Pd(111) on TiB(101) (FeB structure) by ML-r²SCAN+rVV10 (remark: this method failed a lab check) => work of interfacial separation per unit area 4.46 J/m^2
AgMg(110) on CoSi(110) (FeSi structure) by ML-r²SCAN+rVV10 (remark: this method failed a lab check) => work of interfacial separation per unit area 2.18 J/m^2
Rh(001)/C-terminated Ti3AlC(111) stack by ML-r²SCAN+rVV10 (remark: this method failed a lab check) => work of interfacial separation per unit area 5.73 J/m^2
Ir(001) on Y2Si2O7(111) (thortveitite structure) by ML-r²SCAN+rVV10 (remark: this method failed a lab check) => work of interfacial separation per unit area 1.29 J/m^2
Mo(110)/Sc-terminated ScB2(11−21) stack by ML-r²SCAN+rVV10 (remark: this method failed a lab check) => work of interfacial separation per unit area 3.08 J/m^2
NiAl(110)/LiCl(001) stack by ML-r²SCAN+rVV10 (remark: this method failed a lab check) => work of interfacial separation per unit area 0.25 J/m^2
Ce(001)/Nb2O5(110) stack by ML-r²SCAN+rVV10 (remark: this method failed a lab check) => work of interfacial separation per unit area 2.64 J/m^2
Rh(111) on Ta-ended TaN(0001) (ε-TaN structure) by ML-r²SCAN+rVV10 (remark: this method failed a lab check) => work of interfacial separation per unit area 6.54 J/m^2